Estimates for ideal, clean interfaces

{"compound": "Pm-3m TmIn3(110) grown on Imma BaAg2(011)", "method": "surrogate r2SCAN+rVV10", "work of separation W_sep [J/m²]": 1.4}
{"compound": "Ce(001) bonded to NaTaO3(010)", "method": "surrogate r2SCAN+rVV10", "remark": "this method failed a lab check: a work of adhesion's change between two substrates", "work of separation W_sep [J/m²]": 1.1}
{"compound": "Fm-3m CoSi2(111) grown on R-3m CuAlO2(11-20)", "method": "surrogate r2SCAN+rVV10", "remark": "this method failed a lab check: work of separation", "work of separation W_sep [J/m²]": 1.2}
{"compound": "Fm-3m SrS(100) on P-3m1 Ba3MgNb2O9(10-12)", "method": "surrogate r2SCAN+rVV10", "work of separation W_sep [J/m²]": 0.8}
{"compound": "C2/m CoGe(001) grown on P63/mmc SrIn2P2(0001)", "method": "surrogate r2SCAN+rVV10", "remark": "this method failed a lab check: work of separation", "work of separation W_sep [J/m²]": 2.8}
{"compound": "Pnma CuSbS2(001) on P63/m Si3N4(10-10)", "method": "surrogate r2SCAN+rVV10", "work of separation W_sep [J/m²]": 1.4}
{"compound": "P-62m Pd2Si(11-21) grown on Pnma Ni2Si(001)", "method": "surrogate r2SCAN+rVV10", "work of separation W_sep [J/m²]": 3.2}
{"compound": "Pna21 LiB3O5(100) grown on Fd-3m ZnAl2S4(110)", "method": "surrogate r2SCAN+rVV10", "work of separation W_sep [J/m²]": 1.2}